Properties predicted by machine learning (not calculations)

Within ML-r2SCAN meta-GGA, Ga2NbTi2 (#127) is found to have a shear modulus of 85 GPa.
Bi8AsP7 (#175) was studied in ML-r²SCAN+D4, where its shear modulus equals 21.6 GPa.
Within ML-DFT-LDA, BiIn5CaSr (#123) is found to have a shear modulus of 17.6 GPa.
Ba2Ge2Te (#122) was studied in ML-r²SCAN+rVV10, where its shear modulus equals 15.5 GPa.
Within ML-r2SCAN meta-GGA, SnAlY3 (#63) is found to have a shear modulus of 36.0 GPa.
Within ML-r2SCAN meta-GGA, Al4GaTi (#36) is found to have a shear modulus of 58 GPa.
Cr2LiNaH8 (#14) was studied in ML-r²SCAN+U, where its shear modulus equals 29.4 GPa.
BaSr2Zn3Te2O12 (I41/acd) was studied in ML-r2SCAN meta-GGA, where its shear modulus equals 56 GPa.
AcMgSb2 (Pbcm) was studied in ML-r2SCAN meta-GGA, where its shear modulus equals 28.9 GPa.
LaPaSe4 (R-3m) was studied in ML-r2SCAN meta-GGA, where its shear modulus equals 22.3 GPa.
ScMg12 (I4/mmm) was studied in ML-r2SCAN meta-GGA, where its shear modulus equals 28.1 GPa.
Within ML-r2SCAN meta-GGA, WIn4O5 (#13) is found to have a shear modulus of 19.4 GPa.
Within ML-r2SCAN meta-GGA, Ag2HfY (#123) is found to have a shear modulus of 32.0 GPa.
Within ML-r2SCAN meta-GGA, Ni5ZrSb (#123) is found to have a shear modulus of 49 GPa.
Within ML-r²SCAN+U, NbNpO4 (#15) is found to have a shear modulus of 57 GPa.
Within ML-r2SCAN meta-GGA, Ce3Si7Ir7Ru6 (#160) is found to have a shear modulus of 101 GPa.